Estimated by a model fitted to DFT

polar orthorhombic HfO2 (Pca2_1), Sc_Hf–Fe_i complex | ML-predicted HSE06 (remark: shallow levels aren't counted) | transition level ε(0/−1) measured from the VBM 3.89 eV